Mg2CdHg3Se6 in P21 by ML-r2SCAN+rVV10 → specific heat at constant volume at 298 K 0.228 kJ/(kg K)
CaY2In2 in Cmcm by ML-r²SCAN → universal anisotropic index 2.01
CaAl4FeSn4 in I-4m2 by ML-r²SCAN → C11 97 GPa
Ra2TbNbO6 in I4/m by ML-HSE06 → optical birefringence 0.006